Crystal  Symmetry  Functional  Shear modulus [GPa]
LaMnTiN3  P21/m  ML-r2SCAN  79
LaPdAs  Pmmn  ML-r2SCAN  37.5
PmAlO3  P63/mmc  ML-r2SCAN  97
NiAu2O4  I4/mmm  ML-r2SCAN+U  38.4
MgTi2Pd8  C2/m  ML-r2SCAN  54
Mn5Mo  Cmmm  ML-r2SCAN+rVV10  61
Ba4Mg3  R-3m  ML-r2SCAN  8.2
Sr2BiScO6  P21  ML-r2SCAN  73
Ca3Zn6Sb4As2  Immm  ML-r2SCAN  24.8
Al3FeCo5IrPt3  I-4m2  ML-r2SCAN  84
MgSO3  P21/c  ML-r2SCAN  39.2
Ge2TaO6  C2  ML-r2SCAN  40.6
AlAu5Sn  P4/mmm  ML-r2SCAN  20.2
Ca2Gd2HfAg7Rh3  I-4m2  ML-r2SCAN  31.2
InGePO6  P-31c  ML-r2SCAN+rVV10  113
Rb3AsS4  P-43m  ML-r2SCAN  6.4